{"compound": "Ce(001) bonded to InTaO₄(010)", "method": "ML-r2SCAN+rVV10 with HSE06 band edges", "barrier height ΦBn [eV]": 1.02}
{"compound": "AgMg(110) on LiF(110) (rock salt structure)", "method": "ML-r2SCAN+rVV10 with HSE06 band edges", "barrier height ΦBn [eV]": 4.77}
{"compound": "Ni(001) bonded to TeO₂(101)", "method": "ML-r2SCAN+rVV10 with HSE06 band edges", "barrier height ΦBn [eV]": 1.82}
{"compound": "Pb(111) bonded to CuAlO₂(011̄2)", "method": "ML-r2SCAN+rVV10 with HSE06 band edges", "barrier height ΦBn [eV]": 1.38}
{"compound": "In(101) bonded to MgF₂(100)", "method": "ML-r2SCAN+rVV10 with HSE06 band edges", "barrier height ΦBn [eV]": 1.94}
{"compound": "Pt(111) bonded to CaO(001)", "method": "ML-r2SCAN+rVV10 with HSE06 band edges", "barrier height ΦBn [eV]": 3.37}
{"compound": "Ta(110) bonded to MgO(110)", "method": "ML-r2SCAN+rVV10 with HSE06 band edges", "barrier height ΦBn [eV]": 2.35}
{"compound": "Ru(0001) on Si-ended La2SiO5(010) (X1 oxyorthosilicate structure)", "method": "ML-r2SCAN+rVV10 with HSE06 band edges", "barrier height ΦBn [eV]": 2.34}